Within ML-r²SCAN, a neutral vacancy on the barium sublattice in BaNi [#221] (under barium-rich conditions) is found to have a defect formation energy of 1.4 eV.
Within ML-r²SCAN, a neutral vacancy on the yttrium sublattice in YMn6Ge6 [#191] (under yttrium-rich conditions) is found to have a defect formation energy of 3.6 eV.
Within ML-r²SCAN, a neutral O vacancy in LiGeTaO5 [C2/c] (O-rich) is found to have a defect formation energy of 3.9 eV.
A neutral vacancy on the carbon sublattice in CuV2C2 [#71] (under carbon-rich conditions) was studied in ML-r²SCAN, where its defect formation energy equals 0.9 eV.
Within ML-r2SCAN+rVV10, a neutral vacancy on the praseodymium sublattice in Pr2USe5 [#62] (under praseodymium-rich conditions) is found to have a defect formation energy of 6.1 eV.
A neutral vacancy on the indium sublattice in Co2Ni3In [#160] (under indium-rich conditions) was studied in ML-r²SCAN, where its defect formation energy equals 1.4 eV.
Within ML-r2SCAN+U, a neutral vacancy on the oxygen sublattice in NiTi3O8 [#65] (under oxygen-rich conditions) is found to have a defect formation energy of 0.8 eV.
Within ML-r2SCAN+rVV10, a neutral vacancy on the aluminum sublattice in Al2CS2 [#12] (under aluminum-rich conditions) is found to have a defect formation energy of 3.8 eV.
A neutral vacancy on the hydrogen sublattice in C8H18N3S3V [#4] (under hydrogen-rich conditions) was studied in ML-r²SCAN, where its defect formation energy equals 1.4 eV.
A neutral Cu vacancy in Cu2SeS3 [Cc] (Cu-rich) was studied in ML-r²SCAN, where its defect formation energy equals 0.7 eV.
A neutral O vacancy in SrWO2N [P1] (O-rich) was studied in ML-r²SCAN, where its defect formation energy equals 5.5 eV.
Within ML-r²SCAN, a neutral vacancy on the phosphorus sublattice in ZrRuP [#189] (under phosphorus-rich conditions) is found to have a defect formation energy of 2.8 eV.